Machine-learning estimates, not calculations

Diffusing P interstitials carrying total charge 0 in α-quartz SiO2 was studied in estimated r2SCAN, where its kinetic barrier to long-range diffusion equals 1.05 eV.

Within ML-predicted r2SCAN, interstitial Sc diffusion in Ga2O3 in C2/m (β-phase, charge +3) is found to have a hopping barrier for long-range diffusion of 0.82 eV.

Within estimated r2SCAN, migration of interstitial Ru in ZnS in F-43m (zinc-blende, charge 0) is found to have a migration barrier of 1 eV.

H_Si–V_Si pair in the +1 charge state in SiC (3C) was studied in ML-predicted HSE06, where its migration barrier equals 4.25 eV.

Within ML-predicted HSE06, Ti_Cd–V_Cd pair [-2] in CdTe in F-43m (zinc-blende) is found to have a long-range migration barrier of 1.41 eV.

Interstitially diffusing Hf with charge +4 in fluorite CaF2 was studied in ML-predicted HSE06, where its migration barrier equals 2.83 eV.

Interstitial Cu atoms in charge state 0 in Y3Al5O12 in Ia-3d (garnet) was studied in ML-r2SCAN, where its long-range migration barrier equals 0.39 eV.

B_i, q = +1 in HfSiO4 in I41/amd (zircon-type) was studied in ML-predicted HSE06, where its hopping barrier for long-range diffusion equals 1.29 eV.

Cl migration by the vacancy mechanism in Si2N2O in Cmc21 (orthorhombic, on N's site, paired with a vacancy of N, charge +3) was studied in surrogate HSE06, where its migration barrier equals 4.64 eV.

C substituting Si and migrating via a Si vacancy in CoSi2 in Fm-3m (fluorite-type) was studied in ML-predicted r2SCAN, where its migration energy equals 1.86 eV.

Within surrogate HSE06, Cu hopping via vacancies in GaN in P63mc (wurtzite, on Ga's site, paired with a vacancy of Ga, charge -5) is found to have a migration energy of 2.1 eV.

Within ML-estimated HSE06, Si migration by the interstitial mechanism in ZnTe in F-43m (zinc-blende, charge -2) is found to have a long-range migration barrier of 0.78 eV.

Within surrogate HSE06, Cl on the N site paired with a N vacancy in the -1 charge state in AlN (wurtzite) is found to have a long-range migration barrier of 4.87 eV.

Within estimated HSE06, S migration by the interstitial mechanism in LiTaO3 in R3c (rhombohedral, charge 0) is found to have a rate-limiting migration barrier of 0.81 eV.

Hf hopping via vacancies in BeO in P63mc (wurtzite, on Be's site, paired with a vacancy of Be, charge 0) was studied in surrogate r2SCAN, where its migration barrier equals 2.53 eV.

Vacancy-mediated Y_Zn (V_Zn partner) carrying total charge -1 in wurtzite ZnO was studied in ML-predicted r2SCAN, where its migration barrier equals 1.28 eV.

Vacancy-mediated Na_In (V_In partner), q = -5 in zinc-blende InP was studied in ML-r2SCAN, where its activation energy for migration equals 1.68 eV.

Within ML-estimated r2SCAN, Be_Sn bound to a nearest-neighbour Sn vacancy carrying total charge -6 in SnO2 in P42/mnm (rutile) is found to have a rate-limiting migration barrier of 2.02 eV.

Vacancy-mediated Br diffusion in Si in Fd-3m (diamond-cubic, on Si's site, paired with a vacancy of Si, charge -1) was studied in ML-estimated r2SCAN, where its activation energy for migration equals 1.51 eV.

P_i in charge state +1 in ZnSe in F-43m (zinc-blende) was studied in ML-predicted r2SCAN, where its migration barrier equals 0.73 eV.

Interstitial Pt atoms in the +2 charge state in InGaAs2 (ordered zinc-blende) was studied in ML-r2SCAN, where its rate-limiting migration barrier equals 0.74 eV.

Within ML-HSE06, Cd_Y + V_Y complex with charge -4 in YOF in R-3m (rhombohedral) is found to have a migration barrier of 2.77 eV.

The N interstitial in charge state -1 in Al2O3 in R-3c (corundum) was studied in estimated r2SCAN, where its diffusion barrier equals 1.94 eV.

Within ML-r2SCAN, interstitial W diffusion in In2O3 in Ia-3 (bixbyite, charge +6) is found to have a rate-limiting migration barrier of 1.78 eV.

Vacancy-mediated As_Ni (V_Ni partner) in Ni (fcc) was studied in ML-estimated r2SCAN, where its long-range migration barrier equals 1.25 eV.

The +1 state of P interstitial in HfO2 in P21/c (monoclinic) was studied in surrogate r2SCAN, where its migration barrier equals 2.33 eV.

Ga on the Si site paired with a Si vacancy in NiSi2 (fluorite-type) was studied in surrogate r2SCAN, where its migration energy equals 1.72 eV.

Within ML-HSE06, the +1 state of K on interstitial sites in BN (zinc-blende) is found to have a migration barrier of 1.79 eV.

Interstitially diffusing Br with charge +1 in Sc2O3 in Ia-3 (bixbyite) was studied in ML-estimated r2SCAN, where its kinetic barrier to long-range diffusion equals 1.36 eV.

Interstitial S atoms with charge 0 in zinc-blende GaSb was studied in ML-r2SCAN, where its migration barrier equals 0.85 eV.

Within surrogate HSE06, Cr(i) [+3] in bulk 2H-WS2 is found to have a migration barrier of 1.35 eV.

Within estimated r2SCAN, Pd_i with charge +2 in GaAs in F-43m (zinc-blende) is found to have a migration energy of 0.66 eV.